The following values are all machine-learning estimates of the named functional's results, rather than calculations or measurements. Some random noise has been added.

Modelling interstitial lithium placed at the W-on-Si(100) interface (remark: an idealized interface) with ML-r2SCAN, one finds that the minimum segregation energy (interface minus semiconductor interior, at the most favourable site) is -0.69 eV.
For the vanadium interstitial at the buried interface of a-Dy0.6Hf0.4O1.7-covered SiGe3(001) (remark: an idealized interface; a learned potential made the glass), the segregation energy per atom (most stable interface position minus a position inside the semiconductor) at the ML-r2SCAN level of theory is -6.6 eV.
Method: ML-r2SCAN; property: interfacial segregation energy (energy at the preferred interface site, taking the semiconductor interior as zero); structure: sulfur at an interstitial site at the Rh2Ge/SiGe(100) interface (remark: an idealized interface); value: about -2.5 eV.
Within the ML-r2SCAN approximation, the segregation energy (energy change on moving the dopant from inside the semiconductor to its most stable interface site) for the titanium interstitial at the interface of Si(111) with an overlayer of Mo (remark: an idealized interface) takes the value -2.1 eV.
The ML-r2SCAN data give the segregation energy for the chromium interstitial at the K/Si(111) interface (remark: an idealized interface) as -0.89 eV.
Our ML-r2SCAN estimate of the best-site segregation energy for the ZrOs/Si(100) interface with an extra sulfur atom between lattice sites (remark: an idealized interface) is -2.1 eV.
For the segregation energy per atom (most stable interface position minus a position inside the semiconductor) of a single boron atom replacing Si at the Si(100) face beneath a layer of CuS2 (remark: an idealized interface), ML-r2SCAN yields -0.92 eV.
Here the segregation energy for interstitial oxygen at the interface that SiGe(100) forms with NiSi2 (remark: an idealized interface) is given by ML-r2SCAN as -0.3 eV.
The interface segregation energy (lowest-energy interface site minus semiconductor bulk site) that ML-r2SCAN assigns to HfMo2 (relaxed from COD 1522747) on SiGe(100) with an interstitial tantalum atom at the interface (remark: an idealized interface) is about -3.05 eV.
The ML-r2SCAN data give the segregation energy for one titanium atom in an interstitial position at the buried interface of Lu-covered Si(110) (remark: an idealized interface) as -1.6 eV.
In this work, the segregation energy (best interface site versus semiconductor bulk, negative values favour pile-up) for a single hydrogen interstitial at the Ge(110) face beneath a layer of TaSi2 (remark: an idealized interface) at the ML-r2SCAN level is -1.73 eV.
ML-r2SCAN | an interface between V3Si (A15) and Si(110) containing an extra vanadium atom between lattice sites (remark: an idealized interface) | energy of segregation (dopant at the optimal interface site minus dopant in the semiconductor) | about -2.2 eV
Property: interfacial dopant segregation energy; system: a single sodium interstitial where RhSn2 meets Si(100) (remark: an idealized interface); ML-r2SCAN value: -1.5 eV.
The value we adopt for the ML-r2SCAN solute segregation energy (energy with the dopant at its preferred interface site less that with it in the semiconductor) of interstitial vanadium located at the SiGe(110)/LaSi2 boundary (remark: an idealized interface) is -1.9 eV.
If ML-r2SCAN is used for a substitutional tellurium atom where Sr (fcc) meets SiGe(100) (remark: an idealized interface), the resulting interfacial segregation energy is -5.15 eV.
At the ML-r2SCAN level, the segregation energy (negative when the best interface site is more stable than a site inside the semiconductor) for a substitutional selenium atom in the interfacial region of ZrNi2Ga/Ge(110) (remark: an idealized interface) is -3.07 eV.
For a system consisting of one iron atom in an interstitial position where WSi2 meets Ge(100) (remark: an idealized interface), the ML-r2SCAN dopant segregation energy (best interface site relative to the semiconductor interior, negative if the interface is preferred) is -3.7 eV.
